Estimates from a network trained on simulations for real and hypothetical materials

ML-r2SCAN run on (110) MnCo5C4 surface [P4/mmm] finished: meta-GGA (r2SCAN) adsorption energy for *S = -1.86 eV
ML-r2SCAN+U run on Ba3Fe2ScO8 [P2/c] finished: Drude plasma frequency = 0.79 eV